Values estimated by a neural network (not simulated directly).

Task: estimate the ML-HSE06 result for LiF (Pm$\bar{3}$m, cubic).
Answer: predicted band-gap energy 10.22 eV

Task: estimate the ML-r²SCAN+rVV10 result for C8H16N2NiS2 (C2/c).
Answer: average electron effective mass 9.9 m₀

Task: estimate the ML-r²SCAN result for Mg$_4$Fe$_5$Rh (P4/mmm, tetragonal).
Answer: predicted band-gap energy 0.00 eV

Task: estimate the ML-r²SCAN result for Mg$_2$Cd$_2$Te$_5$ (Pa$\bar{3}$, cubic).
Answer: G-modulus 13.5 GPa

Q: What does ML-r²SCAN give for Zn$_5$In$_7$ (P$\bar{6}$m2, hexagonal)?
A: The ħω_p is 7.51 eV.

Q: What does ML-r²SCAN give for amorphous Si35As23Ti20Se22 (remark: a learned potential made the glass)?
A: The static dielectric constant is 14.9.

Q: What does ML-r²SCAN give for CdAl$_2$O$_4$(11$\bar{2}$0) surface (R$\bar{3}$, rhombohedral)?
A: The ionization energy is 6.23 eV.

Task: estimate the ML-r²SCAN result for Hf$_2$Sc$_2$AgRu$_3$ (R3, rhombohedral).
Answer: predicted band-gap energy 0.00 eV

Q: What does ML-r²SCAN give for CeTiO$_4$(100) surface (I4$_1$/amd, tetragonal)?
A: The ionization energy is 7.34 eV.

Task: estimate the ML-r²SCAN with HSE06's shift result for glassy Al$_{0.46}$Se$_{0.54}$ (remark: a learned potential made the glass; this method failed a lab check).
Answer: predicted Tauc band gap 2.70 eV

Task: estimate the ML-r²SCAN+U and HSE06 result for AgFe$_4$F$_{14}$ (P3, trigonal).
Answer: ε(0) 8.9

Task: estimate the ML-r²SCAN with HSE06 band edges result for C incorporated on the O sublattice in TaON (P2$_1$/c, monoclinic) (growth conditions most conducive to defect formation) (remark: further charges may be stable).
Answer: formation energy ΔE$_f$ with the Fermi level at the center of the bandgap 3.38 eV

Q: What does ML-r²SCAN+rVV10 give for Mn$_4$BeZn$_3$Se$_8$(001) surface (I$\bar{4}$2d, tetragonal)?
A: The ionization energy is 5.77 eV.

Task: estimate the ML-r²SCAN result for LiV$_4$Ni$_2$Se$_8$ (Cmm2, orthorhombic).
Answer: predicted band-gap energy 0.00 eV

Task: estimate the ML-HSE06 result for the (0001) surface of RbZr(SO4)2 (P-3) (from the bulk band edges).
Answer: ionization energy 4.35 eV

Task: estimate the ML-HSE06+SOC result for the Al$_{0.1875}$Ga$_{0.8125}$As$_{0.0625}$P$_{0.9375}$/MgS heterojunction on In$_{0.4375}$Ga$_{0.5625}$P(001) (remark: this method failed a lab check).
Answer: VBM of Al$_{0.1875}$Ga$_{0.8125}$As$_{0.0625}$P$_{0.9375}$ relative to MgS 2.18 eV